Formula; Method; Remark; Effective work function [eV]
largely disordered MoTl/HfO2 interface, with 2 O/nm² at the interface; ML-DFT-r2SCAN; "a learned potential made the glass; this method failed a lab check"; 4.37